Machine-learning estimates, not calculations

2H-MoS2 (P63/mmc), Na occupying one Mo site and Nb at a site normally held by Mo on neighbouring sites | estimated HSE06 | binding energy, neutral complex from neutral partners: 0.29 eV
zinc-blende GaAs, N_As substitutional defect and substitutional F on the As site on neighbouring sites | ML-HSE06 | fixed-charge binding energy (q = -2): 0.46 eV
bulk 2H-WS2, mobile interstitial Pd carrying total charge +2 | ML-predicted HSE06 | kinetic barrier to long-range diffusion: 1.04 eV
α-quartz SiO2 (P3221), Te at a site normally held by O paired with Zr at a site normally held by Si at nearest-neighbour distance | surrogate HSE06 | binding energy associated with Te_O(+2) + Zr_Si(0) + h⁺ → Te_O–Zr_Si(+3): 2.77 eV
β-Ga2O3, nearest-neighbor pair of an O interstitial and a Sc atom occupying a Ga site | ML-predicted HSE06 | pair binding energy (Sc_Ga(0) + O_i(+1) → Sc_Ga–O_i(+1)): 0.3 eV
silicon, As at a Si site paired with interstitial Cu | ML-estimated HSE06 | pair binding energy for a Fermi level at the valence band's top: -0.42 eV
α-SnO (P4/nmm), 1NN complex of interstitial C with the O-on-Sn substitution | ML-HSE06 | pair binding energy for a Fermi level at mid-gap: 1.77 eV
cubic In2O3, B on In's site next to W on In's site | ML-HSE06 | binding energy with pair and constituents neutral: 0.6 eV
monoclinic HfO2, Li_Hf-V_O complex | surrogate HSE06 | binding energy associated with Li_Hf(-3) + v_O(0) → Li_Hf–v_O(-3): 0.22 eV
bulk 2H-WSe2, complex of arsenic at a selenium site and a Fe_i interstitial | ML-HSE06 (remark: shallow levels aren't counted) | thermodynamic charge transition level (+1/0) from the valence band: 0.98 eV
tetragonal SrTiO3, complex of an interstitial Mn atom and one C atom in place of a host O atom at nearest-neighbour separation | ML-estimated HSE06 | binding energy (positive if they attract) (C_O(+2) + Mn_i(+1) → C_O–Mn_i(+3)): 0.96 eV
BAs (F-43m), interstitial Cu diffusion, zinc-blende, charge 0 | estimated HSE06 | migration barrier: 1.08 eV
ZrSiO4, mobile interstitial Ni in charge state +1, zircon-type | surrogate r2SCAN | migration energy: 0.37 eV
zinc-blende InP (F-43m), Te_P substitutional defect immediately neighbouring substitutional Zn on the In site | ML-predicted HSE06 | binding energy with the Fermi level at the valence band's top: 0.56 eV
wurtzite ZnO, interstitial Co beside a vacancy on the Zn site | ML-HSE06 (remark: shallow levels aren't counted) | location of ε(+1/0) above the valence band edge: 1.17 eV
HfZrO4 (Pc), complex of the Ga-on-Hf substitution and B substituting for Zr at nearest-neighbour separation, an ordered alloy | ML-predicted HSE06 | binding energy (positive if they attract) (B_Zr(0) + Ga_Hf(0) → B_Zr–Ga_Hf(0)): 1.09 eV
CuAu-I ordered InGaAs2 (P-4m2), S_As substitutional defect directly beside substitutional Mo on the Ga site, an ordered alloy | estimated HSE06 (remark: shallow levels aren't counted) | transition level for +2/+1 relative to the VBM: 0.07 eV
zinc-blende GaSb (F-43m), O_Sb-Sb_Ga pair | ML-HSE06 | binding energy of the complex formed via O_Sb(0) + Sb_Ga(+1) → O_Sb–Sb_Ga(+1): 1.62 eV
baddeleyite (ZrO2), nearest-neighbor pair of a Be interstitial and a V_O vacancy | ML-HSE06 | binding energy of the neutral pair: 1.04 eV
zinc-blende CdTe, C-on-Te substitution adjacent to Cl substituting for Te | ML-predicted HSE06 | neutral complex dissociation energy: 1.19 eV
fcc Rh, Ge on the Rh site paired with a Rh vacancy | ML-r2SCAN | hopping barrier for long-range diffusion: 1.51 eV
bixbyite Y2O3, Cu interstitial next to the C_i defect | estimated HSE06 (remark: shallow levels aren't counted) | thermodynamic 0/-1 level above the valence band: 3.47 eV
C (Fd-3m), Fe_i defect directly beside Ge on the C sublattice | ML-estimated HSE06 (remark: shallow levels aren't counted) | transition level above valence band (0/-1): 4.38 eV
α-quartz germanium dioxide, diffusion of interstitial vanadium, +5 charge state | surrogate HSE06 | migration barrier: 0.99 eV
zinc-blende AlAs (F-43m), nearest-neighbour pair of an interstitial H atom and Ga occupying one Al site | surrogate HSE06 | binding energy (positive if they attract) (Ga_Al(0) + H_i(-1) → Ga_Al–H_i(-1)): 0.09 eV
α-Al2O3, Be on Al's site next to Sn on Al's site | ML-predicted HSE06 | binding energy for Be_Al(-1) + Sn_Al(+1) → Be_Al–Sn_Al(0): 0.77 eV
3C-SiC, Ti interstitial with charge +2 | estimated r2SCAN | activation energy for migration: 2.43 eV
hexagonal BN, Lu replacing a B atom next to substitutional Ta on the B sublattice | estimated HSE06 | binding energy (positive if they attract) (between neutral defects): 1 eV
2H-AlN, complex of a S atom occupying a N site and Y on the Al site | estimated HSE06 | binding energy, neutral complex from neutral partners: 0.17 eV
cubic Sc2O3 (Ia-3), Li_Sc-Zr_Sc complex | ML-HSE06 | binding energy (positive if they attract) (Li_Sc(-2) + Zr_Sc(-1) → Li_Sc–Zr_Sc(-3)): -0.18 eV
hexagonal La2O3, nearest-neighbour configuration of one Al atom in place of a host La atom and the C_La substitutional defect | estimated HSE06 | stabilization energy of the pair in Al_La(0) + C_La(-3) → Al_La–C_La(-3): 0.55 eV
zinc-blende SiGe, silver replacing a germanium atom next to substitutional sulfur on the silicon sublattice, an ordered alloy | ML-estimated HSE06 | binding energy (positive if they attract) (Ag_Ge(-1) + S_Si(+1) → Ag_Ge–S_Si(0)): 1.85 eV